Surrogate-model predictions

Q: What does ML-predicted DFT-HSE06 give for the Ti$_\text{Hf}$-Nb$_\text{Hf}$ associate in monoclinic hafnium oxide (remark: shallow levels aren't counted)?
A: The transition level above valence band (-2/-3) is 5.49 eV.

Q: What does ML-predicted DFT-HSE06 give for the N$_\text{O}$-Al$_\text{Si}$ associate in low quartz (silica) (remark: shallow levels aren't counted)?
A: The transition level above valence band (0/-1) is 3.03 eV.